A fitted model's guesses for known or invented materials (not first-principles results):

compound; space group; functional; result
LiMgTiNbO6; R3; ML-r²SCAN; estimated lowest direct bandgap including spin-orbit interaction 4.1 eV
orthorhombic YAsSe3; Pna21, no. 33; ML-r²SCAN; Froehlich coupling parameter of the electron polaron 1.2
orthorhombic C2S3; Pbcn, no. 60; ML-r²SCAN; Poisson ratio 0.24
Sr4Mg3Pd2; C2/m; ML-r²SCAN; solar absorptance at zero transmittance 33 %